monoclinic Ta4TiNb10InGa5 [C2/m]; ML-r2SCAN; unscreened plasma frequency 3.05 eV
trigonal Rh2PtSn6 [P-31m]; ML-r2SCAN; unscreened plasma frequency 4.70 eV
monoclinic Mg3PtBi [P2_1/m]; ML-r2SCAN; unscreened plasma frequency 3.92 eV
orthorhombic SrNi3BAs [Cmcm]; ML-r2SCAN; unscreened plasma frequency 3.04 eV